A fitted model's guesses for possibly hypothetical materials (not calculations).

| formula | symmetry | system | theory | remark | result |
|---|---|---|---|---|---|
| RbLaHgS3 (rubidium lanthanum mercury sulfide) | Cmcm | - | ML-HSE | - | predicted VBM–CBM gap 2.8 eV |
| Mn2Nb2Ga2IrOs | R3m | (10-11) surface | ML-r²SCAN | - | WF 4.1 eV |
| TiPdGe in contact with AlGaAs2(001) | - | - | ML-r2SCAN with HSE06 band edges | this method failed a lab check | electron Schottky barrier 0.9 eV |
| PbZr0.25Ge0.75O3/KTaO3 on YAl0.25Lu0.75O3(001) | - | - | an ML model of a dielectric-dependent hybrid + spin-orbit coupling | this method failed a lab check | valence band lineup (PbZr0.25Ge0.75O3 measured from KTaO3) 0.8 eV |
| Pt(111)/ML SnSe contact | - | - | ML-r2SCAN+rVV10 with HSE06 band edges | this method failed a lab check | electron Schottky barrier 0.9 eV |
| Pt2Si in contact with InAlP2(001) | - | - | ML-r²SCAN | - | interfacial energy γ 0.7 J m⁻² |
| NiAs2 in contact with Ge(110) | - | - | ML-r2SCAN with HSE06 band edges | this method failed a lab check | electron Schottky barrier 0.6 eV |
| Fm-3m LaMg3(110) on Pnma Sr3SiO(100) | - | - | ML-r2SCAN+rVV10 with HSE06 band edges | this method failed a lab check | electron Schottky barrier 0.6 eV |
| GeCuPdTe3 | P2_12_12_1 | - | ML-HSE | - | predicted VBM–CBM gap 0.0 eV |
| Be in the Ni matrix (T = 900 K) | - | - | ML-r²SCAN | - | intergranular segregation free energy -0.4 eV |
| La2NiIrO6 (lanthanum nickel iridium oxide) | R-3 | - | ML-r2SCAN+U and HSE06 | - | ε_inf 6.0 |
| Sm14La2Te21Se3 (33-1) surface | Cc | - | an ML model of the study of adsorption in HSE06+D4 (starting from r2SCAN's structures) | - | O adsorption energy (HSE06+D4) -0.2 eV |
| ScHf7N8 (scandium hafnium nitride) | Fm-3m | V_N migration, path: the easiest | ML-r2SCAN on a learned potential's paths | - | Em 3.4 eV |
| NiHfBa3Ge2Te8 | I-42m | - | ML-r2SCAN+rVV10 | - | ΔEf -1.0 eV atom⁻¹ |
| RbK2LiCl4 (rubidium potassium lithium chloride) | Cmcm | - | ML-r2SCAN+rVV10 | - | effective mass of electrons 0.5 m_e |
| RhSi in contact with Ga2AsP(001) | - | - | ML-r²SCAN | - | interfacial energy γ 1.3 J m⁻² |